Surrogate-model predictions

crystal; space group; system; theory; remark; result
diamond cubic Si; Fd-3m; C on Si's site next to interstitial Mn; ML-predicted HSE06; -; binding energy (positive if they attract) (C_Si(0) + Mn_i(0) → C_Si–Mn_i(0)) 0.19 eV
GaN; -; nearest-neighbor Hf_Ga–Zr_Ga pair; ML-predicted HSE06; -; binding energy (positive if they attract) (between neutral defects) -0.19 eV
ordered ferroelectric HfZrO4; -; diffusion of interstitial Au, 1+ charge state; ML-estimated HSE06; -; migration barrier 1.24 eV
polar orthorhombic HfO2; -; diffusion of interstitial Co, 1- charge state; ML-predicted HSE06; -; migration barrier 1.04 eV
ZrO2; P42/nmc; Nb migration by the vacancy mechanism, tetragonal, on Zr's site, paired with a vacancy of Zr, charge -3; ML-predicted HSE06; -; migration barrier 3.31 eV
CdTe; -; nearest-neighbor Ca_Cd–H_i pair; ML-predicted HSE06; shallow levels aren't counted; transition level above valence band (+1/-1) 1.38 eV
θ-Al2O3; C2/m; N on O's site next to Ta on Al's site; estimated HSE06; shallow levels aren't counted; transition level above valence band (+3/+2) 0.14 eV
cassiterite (SnO2); -; nearest-neighbor C_Sn–S_O pair; ML-estimated HSE06; shallow levels aren't counted; transition level above valence band (+2/0) 1.66 eV
tetragonal SnO; -; diffusion of interstitial Si, 4+ charge state; estimated r2SCAN; -; migration barrier 1.28 eV
ZnTe; -; diffusion of interstitial vanadium, 2+ charge state; ML-HSE06; -; migration barrier 1.29 eV
hexagonal BN; -; diffusion of interstitial Cr, 2+ charge state; ML-r2SCAN; -; migration barrier 0.45 eV
monoclinic Ga2O3; -; nearest-neighbor N_O–C_i pair; ML-HSE06; -; binding energy (positive if they attract) (N_O(+1) + C_i(+2) → N_O–C_i(+3)) 0.34 eV
alpha-quartz SiO2; P3221; Mg on Si's site next to Si on O's site; ML-estimated HSE06; shallow levels aren't counted; transition level above valence band (-2/-3) 6.91 eV
MgO; -; nearest-neighbor Ba_Mg–N_O pair; ML-estimated HSE06; -; binding energy (positive if they attract) (Ba_Mg(0) + N_O(0) → Ba_Mg–N_O(0)) 0.32 eV
beta-Si3N4; P63/m, no. 176; nearest-neighbor Br_N–Na_i pair; ML-estimated HSE06; -; binding energy (positive if they attract) (Br_N(0) + Na_i(-1) → Br_N–Na_i(-1)) 1.43 eV
GaSb; F-43m; Sn migration by the vacancy mechanism, zinc-blende, on Ga's site, paired with a vacancy of Ga, charge -1; ML-predicted r2SCAN; -; migration barrier 1.71 eV
ZnO; -; nearest-neighbor V_O–Li_i pair; ML-HSE06; -; binding energy (positive if they attract) (v_O(+2) + Li_i(+1) → v_O–Li_i(+3)) -0.88 eV
GaAs; -; nearest-neighbor Nb_Ga–Ni_Ga pair; estimated HSE06; shallow levels aren't counted; transition level above valence band (0/-1) 0.96 eV
CaF2; Fm-3m, no. 225; nearest-neighbor Ba_Ca–Ba_Ca pair; surrogate HSE06; -; binding energy (positive if they attract) (Fermi level at the conduction band's bottom) 0.14 eV
Si2N2O; Cmc21; F on O's site next to Ge on Si's site; ML-HSE06; -; binding energy (positive if they attract) (between neutral defects) 1.25 eV
3C-SiC; F-43m; Be on C's site next to Ge on C's site; estimated HSE06; shallow levels aren't counted; transition level below conduction band (-1/-2) 0.35 eV
cubic Sc2O3; -; nearest-neighbor Y_Sc–Co_i pair; ML-predicted HSE06; -; binding energy (positive if they attract) (Y_Sc(0) + Co_i(-1) + e⁻ → Y_Sc–Co_i(-2)) 0.39 eV
rutile TiO2; P42/mnm, no. 136; nearest-neighbor P_O–Co_i pair; surrogate HSE06; -; binding energy (positive if they attract) (Fermi level at mid-gap) -0.31 eV
diamond-cubic Ge; Fd-3m; As on Ge's site next to Br on Ge's site; ML-predicted HSE06; -; binding energy (positive if they attract) (between neutral defects) 1.05 eV
AlN; -; nearest-neighbor Ca_Al–Na_i pair; estimated HSE06; -; binding energy (positive if they attract) (Ca_Al(-1) + Na_i(+1) → Ca_Al–Na_i(0)) 0.79 eV
tetragonal GeO2; -; nearest-neighbor F_O–Te_O pair; ML-predicted HSE06; -; binding energy (positive if they attract) (F_O(+1) + Te_O(+2) → F_O–Te_O(+3)) -0.18 eV
c-In2O3; -; nearest-neighbor Sc_In–Sr_In pair; surrogate HSE06; shallow levels aren't counted; transition level above valence band (0/-1) 0.88 eV
2H-MoS2; -; nearest-neighbor Hf_Mo–Sr_Mo pair; ML-HSE06; -; binding energy (positive if they attract) (Hf_Mo(-1) + Sr_Mo(-1) → Hf_Mo–Sr_Mo(-2)) 0.46 eV
HfSiO4; I41/amd; Be on Hf's site next to a vacancy of Hf; ML-predicted HSE06; -; binding energy (positive if they attract) (Fermi level at the conduction band's bottom) -1.78 eV
hexagonal La2O3; -; Cl interstitial defect complexed with a vanadium interstitial defect; ML-HSE06; -; binding energy (positive if they attract) (Cl_i(-1) + vanadium_i(0) → Cl_i–vanadium_i(-1)) 0.56 eV
GaP; -; Re-on-Ga substitution complexed with a vanadium interstitial defect; ML-HSE06; shallow levels aren't counted; transition level above valence band (0/-1) 1.85 eV
cubic Y2O3; Ia-3, no. 206; nearest-neighbor W_Y–N_i pair; ML-estimated HSE06; shallow levels aren't counted; transition level above valence band (+5/+4) 0.67 eV